Compound & Symmetry & Case & Theory & Remark & Trap level E_t − E_v (+/0) [eV] \\
\hline
LiCoPtS4 & Imma & Pt on S's site & ML-HSE06 hybrid DFT & further charges may be stable & 0.64 \\
NaCdP & P4/nmm & interstitial Cd & ML-HSE06 hybrid DFT & further charges may be stable & 1.00 \\
BeCN₂ & I4̄2d & nickel incorporated on the beryllium sublattice & ML-r2SCAN with HSE06 band edges & further charges may be stable & 0.88 \\
Ca₂ZrTiSn₂O₁₀ & P1̄ & oxygen vacancy & ML-HSE06 hybrid DFT & further charges may be stable & 3.58 \\
Na₂TlCrF₈ & Cmmm & yttrium incorporated on the sodium sublattice & ML-HSE06 hybrid DFT & further charges may be stable & 2.91 \\
CaBiVO₅ & P2₁/c & oxygen vacancy & ML-DD-RSH-CAM & further charges may be stable & 4.29 \\
Sr₆HfO₈ & Fm3̄m & interstitial oxygen & ML-HSE06 hybrid DFT & further charges may be stable & 0.70 \\
TlAlP2 & R3m & interstitial Al & ML-r2SCAN with HSE06 band edges & further charges may be stable & 1.27 \\
MgHg₃Se₄ & I4̄2m & thulium incorporated on the mercury sublattice & ML-HSE06 hybrid DFT & further charges may be stable; 4f levels left out & 0.78 \\
Zr₁₂TiSn₃O₃₂ & I4̄3m & interstitial oxygen & ML-r2SCAN with HSE06 band edges & further charges may be stable & 1.15 \\
SeOF₂ & P3 & fluorine-on-oxygen antisite & ML-HSE06 hybrid DFT & further charges may be stable & 2.76 \\
RbMoO2F3 & Imma & interstitial Li & ML-r2SCAN with HSE06 band edges & further charges may be stable & 3.92 \\
SrCaP₂ & P6̄2m & oxygen incorporated on the phosphorus sublattice & ML-r2SCAN+rVV10 with HSE06 band edges & further charges may be stable & 0.11 \\
ErMoO₄F & P2₁/c & hafnium incorporated on the erbium sublattice & ML-HSE06 hybrid DFT & further charges may be stable; 4f levels left out & 4.08 \\
Ge & Fd3̄m & substitutional phosphorus atom & ML-HSE06 hybrid DFT & further charges may be stable & 0.89 \\
CdZnO₂ & Pna2₁ & chlorine incorporated on the oxygen sublattice & ML-HSE06 hybrid DFT & further charges may be stable & 1.57 \\
SrO & Fm3̄m & lanthanum incorporated on the strontium sublattice & ML-DD-RSH-CAM & further charges may be stable & 6.27 \\
TiO₂ & Pn3̄m & fluorine incorporated on the oxygen sublattice & ML-HSE06 hybrid DFT & further charges may be stable & 3.62 \\
Na₂Ga₂GeSe₆ & Fdd2 & selenium-on-germanium antisite & ML-r2SCAN+rVV10 with HSE06 band edges & further charges may be stable & 0.71 \\
Co₃InSnS₂ & R3̄m & chlorine incorporated on the sulfur sublattice & ML-r2SCAN with HSE06 band edges & further charges may be stable & 0.59 \\
ScF₃ & Pnma & interstitial fluorine & ML-HSE06 hybrid DFT & further charges may be stable & 1.16 \\
Ca₂BeP₂ & Cmc2₁ & phosphorus vacancy & ML-DD-RSH-CAM & further charges may be stable & 1.51 \\
YSc₃Se₆ & P2₁/m & zirconium incorporated on the scandium sublattice & ML-HSE06 hybrid DFT & further charges may be stable & 1.14 \\
Cs2BaW2O8 & R-3m & O vacancy & ML-HSE06 hybrid DFT & further charges may be stable & 3.48 \\